Task: estimate the ML-PBEsol + SOC result for Y5Sn3B (space group Cm).
Answer: electrical resistivity at 300 K 126 μΩ cm

Task: estimate the ML-r2SCAN result for CrCo2Pd4Rh (space group R-3m).
Answer: electrical resistivity at 300 K 18.2 μΩ cm

Task: estimate the ML-r2SCAN result for monoclinic MgCr2Pd8 intermetallic (space group C2/m, #12).
Answer: electrical resistivity at 300 K 55 μΩ cm

Task: estimate the ML-r2SCAN result for Sn (space group Im-3m).
Answer: electrical resistivity at 300 K 9.8 μΩ cm